Machine-learning estimates, not calculations

| Crystal | System | Functional | Remark | +3/+2 charge-state transition energy above the VBM [eV] |
|---|---|---|---|---|
| monoclinic HfO2 | Cr_i interstitial beside In replacing a Hf atom | ML-HSE06 | shallow levels aren't counted | 1.36 |